Estimates for ideal, clean interfaces

chromium(111) deposited on Nb3Pt(111); estimated r2SCAN+rVV10; work of interfacial separation 4.43 J m⁻²